Approximate values from a learned model for real and hypothetical materials:

| crystal | symmetry | theory | result |
|---|---|---|---|
| Ag2 Ga1 In1 Se4 | I-4 | ML-r2SCAN | isotropic average of the lattice thermal conductivity tensor at 300 K without isotopic disorder (phonon Boltzmann equation, r2SCAN meta-GGA) 0.65 W m-1 K-1 |
| Mg solute in Ni at 400 K | - | ML-r2SCAN | ΔG_seg (bulk → GB) -0.61 eV |